Estimates, from a fitted model

For each compound: ML-estimated energy gap [eV]; ML-estimated Debye temperature θ_D [kelvins]; ML-estimated T_m [K]; ML-estimated bulk modulus [GPa]
Si₀.₆₅Sn₀.₃₅O₂ | 5.3 560 1838 97
Ba₁.₇₅₂Ca₀.₀₆H₂.₆₁₈Br | 3.1 230 1095 28.9
HoTe₂Tl | 1.0 160 1502 33.1
Cu2ZnSn0.16Si0.84S4 | 2.6 350 1353 89
GdLiS₂ | 3.4 300 1754 50
Se₀.₉₆S₀.₀₄ | 1.9 150 464 14.6
Cd₀.₉₂Zn₀.₀₈Te | 1.6 160 1278 41.8
ErGa₃S₆ | 2.8 290 1358 53
PRhS | 1.4 500 1758 175
CuGaS | 1.7 310 1136 70
SnZr₀.₁₆Ti₀.₈₄Se₃ | 0.69 200 1121 31.7
EuKSiTe₄ | 1.2 140 991 19.0
Na₀.₇Mn₀.₉Fe₀.₁O₂ | 1.5 480 1461 108
Cl₃KZn | 6.0 200 582 17.3
Cs₀.₂₅Na₀.₇₅CuHgGeTe₄ | 0.59 150 820 30.6
Al₂Se₂Te | 2.8 230 1399 28.4